Rough figures, taken from calculations and perturbed at random

Compound & Symmetry & System & Functional & Remark & Result \\
\hline
Ag & - & Cr_Ag-V_Ag pair, fcc & approximate r2SCAN & - & migration enthalpy (in all three dimensions) 0.71 eV \\
CaF2 & Fm-3m & Li substituting Ca and migrating via a Ca vacancy in the -3 charge state, fluorite-type & approximate r2SCAN & The guest and the vacancy have formal charges of one sign, so they may repel, and be kept together only by the definition & migration barrier (in all three dimensions) 1.67 eV \\
diamond & - & nearest-neighbor pair of a N_C substitution and As at a C site & approximate HSE06 & - & binding energy (positive if they attract) (As_C(+1) + N_C(0) → As_C–N_C(+1)) 0.39 eV \\
wurtzite AlN & - & S_N-V_Al pair & approximate HSE06 & S_N–v_Al can rearrange into a lower defect; v_Al can rearrange into a lower defect & complex binding energy, S_N(+1) + v_Al(0) → S_N–v_Al(+1) 1.66 eV \\
bromellite (BeO) & - & F substituting for O & approximate HSE06 & some electrons of F_O(-3) may be the host's own & thermodynamic charge transition level (-1/-3) from the valence band 8.96 eV \\
InGaZnO4 & P2/m & complex of a vacant O site and an extra H atom between lattice sites at nearest-neighbour separation, an ordered alloy & approximate HSE06 & v_O–H_i(+3) may not be converged & transition level above valence band (+3/+1) 1.79 eV \\
α-Al2O3 & - & nearest-neighbor pair of a vacancy on the O site and Ge in place of one Al atom & approximate HSE06 & Ge_Al–v_O can rearrange into a lower defect & pair binding energy (Ge_Al(+1) + v_O(0) → Ge_Al–v_O(+1)) 2.54 eV \\
4H-SiC & - & Ge_Si-Sc_Si pair & approximate HSE06 & at or just beyond a band edge in HSE06 & thermodynamic +1/0 level above the valence band -0.34 eV \\
molybdenite (MoS2) & P63/mmc & complex of a Cl atom occupying a S site and Ti at a Mo site & approximate HSE06 & - & transition level above valence band (0/-1) -0.65 eV \\
germanium & - & interstitial F atom immediately neighbouring the Ge vacancy & approximate HSE06 & - & stabilization energy of the pair in v_Ge(-1) + F_i(+1) → v_Ge–F_i(0) 1.6 eV \\
monoclinic ZrO2 & P21/c & N on O's site next to interstitial H & approximate HSE06 & N_O–H_i(+6) may not be converged & binding energy of the complex formed via N_O(+5) + H_i(+1) → N_O–H_i(+6) -0.6 eV \\
cubic GaAs & - & O on the As sublattice as a nearest neighbour of substitutional Ga on the As site & approximate HSE06 & - & binding energy of the +1 complex 0.72 eV \\
hexagonal La2O3 & P-3m1 & N_O substitutional defect with Sr at a site normally held by La as its nearest neighbour & approximate HSE06 & - & binding energy (Fermi level at mid-gap) -0.18 eV \\
zinc-blende InP & F-43m & 1NN complex of a single C atom replacing P with Cd on the In sublattice & approximate HSE06 & C_P–Cd_In(+2) can rearrange into a lower defect; the host may rearrange around C_P–Cd_In(+2); C_P–Cd_In can rearrange into a lower defect & ε(+2/-1) above the valence band maximum 0.48 eV \\
HfZrO4 & Pc & Si substituting for Hf paired with substitutional Sr on the Hf sublattice, an ordered alloy & approximate HSE06 & the host may rearrange around Si_Hf–Sr_Hf(0); the host may rearrange around Sr_Hf(+2) & binding energy (positive if they attract) (Fermi level at the host's own trapped hole's level) 0.39 eV \\
α-quartz SiO2 & - & substitutional F on the O sublattice beside a F atom occupying an O site & approximate HSE06 & - & 0/-2 charge-state transition energy above the VBM 6.66 eV \\
monoclinic HfO2 & - & substitutional Zr on the Hf site and a vacancy on the Hf sublattice side by side & approximate HSE06 & the host may rearrange around Zr_Hf–v_Hf(0); the host may rearrange around Zr_Hf–v_Hf(-1) & E(0/-1) − E_VBM 2.4 eV \\
β-Si3N4 & P63/m & O_N substitutional defect immediately neighbouring Si substituting for N & approximate HSE06 & - & complex binding energy, O_N(+1) + Si_N(+1) → O_N–Si_N(+2) -0.88 eV \\
zincite (ZnO) & - & Mg on Zn's site next to S on O's site & approximate HSE06 & - & thermodynamic charge transition level (+2/0) from the valence band 0.05 eV \\
cuprite (Cu2O) & - & O vacancy beside a Na atom occupying a Cu site & approximate HSE06 & - & binding energy for Na_Cu(0) + v_O(0) → Na_Cu–v_O(0) -0.09 eV \\
rhombohedral LaAlO3 & - & nearest-neighbor pair of N in place of one O atom and Mg at an Al site & approximate HSE06 & - & binding energy (positive if they attract) (Mg_Al(-1) + N_O(+4) → Mg_Al–N_O(+3)) 1.32 eV \\
ZnTe & F-43m & P migration by the vacancy mechanism, zinc-blende, on Te's site, paired with a vacancy of Te, charge +1 & approximate r2SCAN & - & migration barrier (in all three dimensions) 2.28 eV \\
SrTiO3 & - & F_O–V_O complex [+3], tetragonal & approximate HSE06 & The guest and the vacancy have formal charges of one sign, so they may repel, and be kept together only by the definition & migration enthalpy (in all three dimensions) 0.57 eV \\
anatase TiO2 & I41/amd & Mg on the Ti sublattice in the first coordination shell of a single F atom replacing O & approximate HSE06 & - & pair binding energy (F_O(+1) + Mg_Ti(-2) → F_O–Mg_Ti(-1)) 0.89 eV \\